A fitted model's guesses for known or invented materials (not first-principles results):

Compound, Functional, Remark, Result
AlSb/Al0.375Ga0.625As0.0625Sb0.9375 on InP0.8125Sb0.1875(110), ML-HSE06 with spin–orbit coupling, this method failed a lab check, valence band offset Ev(AlSb) − Ev(Al0.375Ga0.625As0.0625Sb0.9375) -0.23 eV
"indium phosphide/Zn0.4375Cd0.5625S0.6875Te0.3125 heterojunction, coherently strained to (001)-oriented InP", ML-HSE06 with spin–orbit coupling, this method failed a lab check, valence band offset Ev(InP) − Ev(Zn0.4375Cd0.5625S0.6875Te0.3125) 0.04 eV
"CdS0.1875Se0.8125/InAs0.75Sb0.25 heterojunction, coherently strained to (001)-oriented InP", ML-HSE06 with spin–orbit coupling, this method failed a lab check, valence band offset Ev(CdS0.1875Se0.8125) − Ev(InAs0.75Sb0.25) -1.27 eV
"In0.3125Al0.4375Ga0.25N/Al0.4375Ga0.5625N heterojunction, coherently strained to (0001)-oriented GaN", ML-HSE06 with spin–orbit coupling, this method failed a lab check, valence band offset Ev(In0.3125Al0.4375Ga0.25N) − Ev(Al0.4375Ga0.5625N) 0.39 eV
Si0.375Ge0.625/GaP0.3125Sb0.6875 on Ge(110), ML-HSE06 with spin–orbit coupling, this method failed a lab check, valence band offset Ev(Si0.375Ge0.625) − Ev(GaP0.3125Sb0.6875) -0.41 eV
"gallium arsenide/aluminum antimonide heterojunction, coherently strained to (001)-oriented GaP", ML-HSE06 with spin–orbit coupling, this method failed a lab check, valence band offset Ev(GaAs) − Ev(AlSb) -0.71 eV
"In0.3125Ga0.6875As0.9375P0.0625/GaAs0.3125P0.6875 heterojunction, coherently strained to (110)-oriented GaAs", ML-HSE06 with spin–orbit coupling, this method failed a lab check, valence band offset Ev(In0.3125Ga0.6875As0.9375P0.0625) − Ev(GaAs0.3125P0.6875) 0.35 eV
"indium phosphide/Zn0.25Cd0.1875Mg0.5625Se heterojunction, coherently strained to (001)-oriented InP", ML-HSE06 with spin–orbit coupling, this method failed a lab check, valence band offset Ev(InP) − Ev(Zn0.25Cd0.1875Mg0.5625Se) 0.87 eV
"Al0.25Ga0.75Sb/In0.625Al0.375As heterojunction, coherently strained to (001)-oriented AlSb", ML-HSE06 with spin–orbit coupling, this method failed a lab check, valence band offset Ev(Al0.25Ga0.75Sb) − Ev(In0.625Al0.375As) 0.49 eV
Al0.6875Ga0.3125As/In0.0625Al0.9375As0.5625P0.4375 on In0.5Ga0.5P(001), ML-HSE06 with spin–orbit coupling, this method failed a lab check, valence band offset Ev(Al0.6875Ga0.3125As) − Ev(In0.0625Al0.9375As0.5625P0.4375) 0.31 eV
"Zn0.75Mg0.25Se/Si0.21875Ge0.6875Sn0.09375 heterojunction, coherently strained to (110)-oriented Ge", ML-HSE06 with spin–orbit coupling, this method failed a lab check, valence band offset Ev(Zn0.75Mg0.25Se) − Ev(Si0.21875Ge0.6875Sn0.09375) -1.78 eV
"In0.875Al0.125P/In0.75Al0.125Ga0.125As heterojunction, coherently strained to (001)-oriented In0.375Al0.625As", ML-HSE06 with spin–orbit coupling, this method failed a lab check, valence band offset Ev(In0.875Al0.125P) − Ev(In0.75Al0.125Ga0.125As) -0.56 eV